These calculated values have been blurred a little, so none is exact

* 4H-silicon carbide, complex formed by a C-on-Si antisite and a missing Si atom (CSi–VSi): approximate hybrid DFT (HSE06) (remark: C_Si–v_Si can rearrange into a lower defect; v_Si(-4) may not be converged; v_Si can rearrange into a lower defect) association energy (Fermi level at the conduction band minimum, positive if bound) 0.04 eV
* silicon, complex formed by a substitutional S impurity and a substitutional Sb impurity (SSi–SbSi): approximate hybrid DFT (HSE06) association energy ((S_Si-Sb_Si)• from S_Si× + Sb_Si•, positive if bound) 1.15 eV
* monoclinic hafnium oxide (#14), complex formed by a Sr substitutional on Hf and a W substitutional on Hf (SrHf–WHf): approximate hybrid DFT (HSE06) (remark: the host may rearrange around Sr_Hf–W_Hf(+2); the host may rearrange around Sr_Hf(0)) association energy ((Sr_Hf-W_Hf)•• from Sr_Hf× + W_Hf••, positive if bound) 0.4 eV
* gallium nitride, complex formed by a C substitutional on Ga and a S substitutional on N (CGa–SN): approximate hybrid DFT (HSE06) (remark: the host may rearrange around C_Ga–S_N(0)) association energy (neutral pair from neutral constituents, positive if bound) 1.24 eV
* zirconium silicate (#141), complex formed by a La substitutional on Zr and a missing O atom (LaZr–VO): approximate hybrid DFT (HSE06) association energy ((La_Zr-v_O)•• from La_Zr× + v_O••, positive if bound) 1.16 eV